Estimated by a model fitted to DFT

| Formula | Functional | Remark | Work of separation [J/m²] |
|---|---|---|---|
| film of hexagonal AlN(10-10) on zircon-type CaCrO4(100) | ML-r2SCAN+rVV10 | - | 0.95 |
| film of antifluorite Rh2P(100) on cubic Ir3Ge7(100) | ML-r2SCAN+rVV10 | - | 4.04 |
| film of tetragonal MgF2(110) on orthorhombic PtO2(110) | ML-r2SCAN+rVV10 | - | 1.99 |
| film of rhombohedral Sb(0001) on cubic Si(110) | ML-r2SCAN+rVV10 | this method failed a lab check: work of separation | 0.91 |
| film of tetragonal TiAl3(001) on tetragonal Ta2B(001) | ML-r2SCAN+rVV10 | - | 4.68 |
| P-31c Ti6O(0001) on Fm-3m Al(111) | ML-r2SCAN+rVV10 | - | 3.66 |
| film of rhombohedral Bi4Se3(0001) on hexagonal Ru7B3(0001) | ML-r2SCAN+rVV10 | - | 2.62 |
| film of hexagonal Pm(0001) on B2 ErMg(111) | ML-r2SCAN+rVV10 | - | 2.07 |
| film of cubic Cu3Au(100) on monoclinic Ni3Sn4(001) | ML-r2SCAN+rVV10 | - | 2.62 |
| film of α-Ti3SiC2(10-12) on cubic CdSe(100) | ML-r2SCAN+rVV10 | this method failed a lab check: work of separation | 1.24 |
| film of cubic LuPd(100) on hexagonal AuSn(10-11) | ML-r2SCAN+rVV10 | - | 3.13 |
| film of C15 YNi2(110) on rhombohedral RbSmS2(10-14) | ML-r2SCAN+rVV10 | this method failed a lab check: work of separation | 1.59 |
| film of orthorhombic TiGe2(111) on cubic Mg2Sn(110) | ML-r2SCAN+rVV10 | this method failed a lab check: work of separation | 1.11 |
| film of TaN(10-11) (P-6m2) on rhombohedral Ba2PCl(0001) | ML-r2SCAN+rVV10 | this method failed a lab check: work of separation | 0.91 |
| P4/mmm MnGa(001) on Im-3m Ir3Ge7(100) | ML-r2SCAN+rVV10 | - | 2.98 |
| Pm-3n V3Si(100) on I4/mcm Co2B(101) | ML-r2SCAN+rVV10 | - | 4.65 |